Predictions of a model fitted to DFT (not calculations):

Within ML-r²SCAN+rVV10, KPdNpSe3 in Cmcm is found to have a stiffness matrix element C11 of 76 GPa. Within ML-r²SCAN+U, V3NbO10 in P4, tetragonal is found to have a stiffness matrix element C11 of 202 GPa. PtCo4La2Sb3 in P-4m2, tetragonal was studied in ML-DFT-r2SCAN, where its stiffness matrix element C11 equals 165 GPa. RuSn6P2 in P-62m was studied in ML-r²SCAN+rVV10, where its stiffness matrix element C11 equals 118 GPa. Pt8Mg2As in P4/mmm, tetragonal was studied in ML-DFT-r2SCAN, where its stiffness matrix element C11 equals 282 GPa. Within ML-DFT-r2SCAN, AuTi2Lu in P4/mmm, tetragonal is found to have a stiffness matrix element C11 of 150 GPa. Mn4Ti33BaSb27 in Im-3, cubic was studied in ML-DFT-r2SCAN, where its stiffness matrix element C11 equals 174 GPa. LaGd2S4 in Cmcm was studied in ML-DFT-r2SCAN, where its stiffness matrix element C11 equals 133 GPa. KBaVS4 in Pnma was studied in ML-r²SCAN+rVV10, where its stiffness matrix element C11 equals 42 GPa. Within ML-r²SCAN+U, Ti22Ta2O49 in Pm is found to have a stiffness matrix element C11 of 257 GPa. Within ML-DFT-r2SCAN, Zn2Ag2Ba in I4/mmm, tetragonal is found to have a stiffness matrix element C11 of 74 GPa. Within ML-DFT-r2SCAN, Al7Au4Ca3 in C2/m, monoclinic is found to have a stiffness matrix element C11 of 142 GPa. NiIn5Sr3Ba3 in Cm, monoclinic was studied in ML-DFT-r2SCAN, where its stiffness matrix element C11 equals 38 GPa. MgCoTi6 in I4/mmm, tetragonal was studied in ML-DFT-r2SCAN, where its stiffness matrix element C11 equals 159 GPa. CuPd in Cmmm was studied in ML-DFT-r2SCAN, where its stiffness matrix element C11 equals 232 GPa. Within ML-r²SCAN+U, NaCoC2O6 in R-3, rhombohedral is found to have a stiffness matrix element C11 of 241 GPa. SrBi2Sc3 in Immm, orthorhombic was studied in ML-r²SCAN+rVV10, where its stiffness matrix element C11 equals 95 GPa. Within ML-DFT-r2SCAN, Co4BeY3La7 in Cmmm, orthorhombic is found to have a stiffness matrix element C11 of 65 GPa. Pt2In3Y2Ba in Cmcm, orthorhombic was studied in ML-DFT-r2SCAN, where its stiffness matrix element C11 equals 103 GPa. BeScSrS4 in P-1, triclinic was studied in ML-DFT-r2SCAN, where its stiffness matrix element C11 equals 88 GPa. Within ML-DFT-r2SCAN, Cu4InMgSi6Ge6 in P31m, trigonal is found to have a stiffness matrix element C11 of 147 GPa. VTiGeC in P-3m1, trigonal was studied in ML-DFT-r2SCAN, where its stiffness matrix element C11 equals 313 GPa. Ga12Ru4Pr in Im-3, cubic was studied in ML-DFT-r2SCAN, where its stiffness matrix element C11 equals 206 GPa. Within ML-r²SCAN+U, Ni2TeO3F2 in Pnma, orthorhombic is found to have a stiffness matrix element C11 of 153 GPa. Fe4V5Mg11O22 in Pm, monoclinic was studied in ML-r²SCAN+U, where its stiffness matrix element C11 equals 317 GPa. Within ML-DFT-r2SCAN, CuPdLaSi2 in I-4m2, tetragonal is found to have a stiffness matrix element C11 of 205 GPa. W4Sc2Si5 in Ibam, orthorhombic was studied in ML-DFT-r2SCAN, where its stiffness matrix element C11 equals 376 GPa. Within ML-DFT-r2SCAN, As8HfAg2 in Pm-3m, cubic is found to have a stiffness matrix element C11 of 139 GPa. AuZnSr2C in P4/mmm, tetragonal was studied in ML-DFT-r2SCAN, where its stiffness matrix element C11 equals 85 GPa. Au3Cu2Pd3 in Pmmm, orthorhombic was studied in ML-DFT-r2SCAN, where its stiffness matrix element C11 equals 210 GPa. Within ML-r²SCAN+U and HSE06, CsFeHMnO4F2 in C2221, orthorhombic is found to have a stiffness matrix element C11 of 125 GPa. Within ML-DFT-r2SCAN, Zn3Cu2La2 in C2/m, monoclinic is found to have a stiffness matrix element C11 of 96 GPa.